## interface between Mg₃Co and amorphous ZrO₂
ML-r2SCAN results
remark: a learned potential made the glass
unrelaxed work of separation: 1.85 J/m²